Values estimated by a neural network for known or invented materials.

| Crystal | Symmetry | Functional | Result |
|---|---|---|---|
| Al₂O₁₃PbSb₄Si | #1 | ML-HSE06 | static εr 11 |
| Co₃Ni₈Os₂P₂Sr | #160 | ML-PBEsol | room-temperature resistivity 60 μΩ cm |